Estimated by a model fitted to DFT

SrHg(100)/NaLuS₂(101̄4)
functional: ML-r²SCAN+rVV10
remark: this method failed a lab check: work of separation
ideal work of separation: 0.97 J m-2

Pnma Cr3C(010) on R-3c LaAlO3(10-11)
functional: ML-r²SCAN+rVV10
remark: this method failed a lab check: work of separation
ideal work of separation: 2.07 J m-2

Al(110)/Cu₂MgSiS₄(010)
functional: ML-r²SCAN+rVV10
remark: this method failed a lab check: work of separation
ideal work of separation: 0.79 J m-2

NdTe(100)/BiF₃(010)
functional: ML-r²SCAN+rVV10
remark: this method failed a lab check: work of separation
ideal work of separation: 1 J m-2